We used a machine-learned model to estimate what the named method would give for every value below; these are not calculations or measurements. Some random noise has been added.

Turning to a zirconium–phosphorus defect pair (ZrGa–PSb) in GaSb (gallium antimonide), the estimated HSE06 hybrid DFT binding energy for neutral pair from neutral constituents (isolated defects minus complex) amounts to 0.8 eV.
Estimated HSE06 hybrid DFT predicts the stepwise interstitial binding energy for the complex formed when a single Au interstitial joins a vacancy decorated with four P on adjacent substitutional sites in Si (remark: all defects neutral) to be 3.98 eV.
Entry for the H_{O}–F_{i} pair in α-quartz GeO2: estimated HSE06 hybrid DFT binding energy of the complex (isolated defects minus complex) for neutral pair from neutral constituents = 3.1 eV.
The estimated r2SCAN meta-GGA value of the segregation energy for the MoAl5/Si(111) interface with the vanadium interstitial (remark: an idealized interface) is -1.8 eV.
In the case of the Bi-Cd pair (Bi_As–Cd_B) in cubic boron arsenide, the Eb (neutral defects, positive means attraction) from estimated HSE06 hybrid DFT is about 0.2 eV.
For a Te–O defect pair (Te_{Se}–O_{Se}) in 2H-tungsten diselenide, the estimated HSE06 hybrid DFT pairing energy (neutral defects, positive if bound) is 0.28 eV.
For a system consisting of Cu(001) on ζ-Fe2N-structured W2C(111) with 1.0e15 S atoms per square centimetre where the two meet (remark: not checked against measurements), the estimated r2SCAN meta-GGA work of adhesion (energy per area to part the interface into relaxed surfaces, leaving the impurity where the energy is lower) is 1.00 J/m^2.
The table lists the estimated r2SCAN meta-GGA relaxed work of adhesion for the Co(0001)-on-SrO-terminated cubic perovskite-structured SrTiO3(001) interface carrying 4.0 atoms/nm² of S (remark: not checked against measurements) as 0.3 J/m^2.
Estimated r2SCAN+rVV10 predicts the work of separation for Au(111) on pseudobrookite-structured Ta3N5(011) with Cl at an areal density of 7.1 nm^-2 where the two meet (remark: this method failed its lab check) to be about 0.92 J/m^2.
As for a single Fe adatom in the first coordination shell of Re at a site normally held by Te in single-layer MoTe2, the pairing energy (isolated neutral defects minus neutral pair, positive if bound) with estimated HSE06 hybrid DFT comes out at 1.24 eV.
If estimated HSE06 hybrid DFT is used for Sc_La–N_i in rhombohedral lanthanum aluminate (R-3c, No. 167), the resulting E_b (positive means attraction) for neutral pair from neutral constituents is 1.2 eV.
The relaxed interfacial work of separation for the Au(111)/Ti-terminated 211 MAX-structured Ti2SC(0001) stack with 0.44 ML of N between the layers (remark: not checked against measurements), according to estimated r2SCAN meta-GGA, is 1.0 J/m^2.
